Surrogate-model predictions

{"compound": "ferroelectric orthorhombic HfO2", "system": "nearest-neighbor pair of lithium on the hafnium site and carbon replacing a hafnium atom", "method": "surrogate HSE06", "remark": "shallow levels aren't counted", "+2/+1 charge-state transition energy above the VBM [eV]": 0.83}
{"compound": "w-AlN", "system": "Ga at an Al site paired with Sr at an Al site", "method": "surrogate HSE06", "remark": "shallow levels aren't counted", "ε(+2/+1) referenced to the valence band edge [eV]": 0.1}